Values estimated by a neural network for known or invented materials (not simulated directly):

crystal; space group; system; theory; remark; result
amorphous Ga50Sr37Y13 oxide; -; -; an ML model of a learned potential; -; density ρ 4.4 g/cm^3
interface between Ti2AlC and O-terminated diamond(110); -; -; ML-r²SCAN with HSE06 band edges; this method failed a lab check; electron injection barrier 3.6 eV
FeSb4; C2221; S on Sb's site; ML-DFT-HSE06; further charges may be stable; acceptor ionization energy (0/-) 0.9 eV
trigonal InGeAsO6; P321; -; ML-r²SCAN+rVV10; without LO-TO splitting; highest optical phonon frequency at Γ 800 cm-1